Estimates, from a fitted model

Table. ML-estimated band gap [electron-volts].
AgAuBr4 = 1.27
Y4N2O3 = 2.95
Na3MoClO3.96C0.04 = 4.67
K0.02Na0.98O1.87 = 1.97
Na3AlSe0.15Te2.85 = 2.59
YSbPt0.8Au0.2 = 0.24
GaAs0.08P0.92 = 2.16
Sm3Si3N7 = 3.65